Estimated by a model fitted to DFT

With ML-r2SCAN+rVV10, we obtain for a cubic Au(100)/cubic MgAg(110) junction an ideal work of separation of 2.65 J/m^2.